Task: estimate the ML-r2SCAN result for amorphous Hf18.7Zr10.3Ti4.3O66.7 (remark: a learned potential made the glass).
Answer: DC dielectric constant 21.6

Q: What does ML-r2SCAN give for amorphous Te41Nb39Ti11Ta9 oxide (remark: a learned potential made the glass)?
A: The DC dielectric constant is 24.6.